A fitted model's guesses for known or invented materials.

With ML-DFT-HSE06, we obtain for hexagonal ZnIn2Se2O2 [P6_3/mcm, No. 193] a predicted band gap of 1.1 eV. With ML-DFT-r2SCAN, we obtain for amorphous Si34N28H38 (density 2.543 g/cm³) (remark: a learned potential made the glass) a DC dielectric constant of 8.